Predictions of a model fitted to DFT for possibly hypothetical materials

We ran ML-r2SCAN+rVV10 on the (010) surface of ordered CoSn0.5Ge0.5PtS3 in Cc (from the bulk band edges) and found that its ionization potential is 5.43 eV.

When ZnAs4Sb3 in P-1 is calculated with ML-r2SCAN+rVV10, the formation energy is -0.02 eV per atom.